# Surrogate-model predictions for known or invented materials

ML-r2SCAN+D3 run on Ga0.11Sb0.11Se0.07S0.71 glass (remark: a learned potential made the glass) finished: formation energy = -0.15 eV/atom
ML-r²SCAN run on SiLaScOxNy glass (Si:La:Sc = 61:20:19, O:N = 72:28) (remark: a learned potential made the glass) finished: formation energy = -2.67 eV/atom
ML-r²SCAN run on amorphous Si56Mg44 oxide (remark: a learned potential made the glass) finished: formation energy = -2.92 eV/atom
ML-r²SCAN run on Si0.84La0.07Ti0.06Mg0.03O1.935 glass (remark: a learned potential made the glass) finished: formation energy = -2.99 eV/atom
ML-r2SCAN+D3 run on Ge0.24Te0.56S0.2 glass (remark: a learned potential made the glass) finished: formation energy = -0.02 eV/atom
ML-r2SCAN+D3 run on Ga0.13Si0.34Te0.34Se0.19 glass (remark: a learned potential made the glass) finished: formation energy = -0.16 eV/atom
ML-r2SCAN+D3 run on Si0.35As0.16Te0.26S0.23 glass (remark: a learned potential made the glass) finished: formation energy = -0.16 eV/atom
ML-r2SCAN+D3 run on Si0.39Se0.32S0.29 glass (remark: a learned potential made the glass) finished: formation energy = -0.43 eV/atom
ML-r²SCAN run on amorphous Mg61Y28Si11 oxide (remark: a learned potential made the glass) finished: formation energy = -3.11 eV/atom
ML-r²SCAN run on YLaOxNy glass (Y:La = 65:35, O:N = 71:29) (remark: a learned potential made the glass) finished: formation energy = -2.65 eV/atom
ML-r2SCAN+D3 run on Ge0.2As0.35S0.45 glass (remark: a learned potential made the glass) finished: formation energy = -0.10 eV/atom
ML-r²SCAN run on Al0.42Si0.36Sr0.22O1.57 glass (remark: a learned potential made the glass) finished: formation energy = -3.13 eV/atom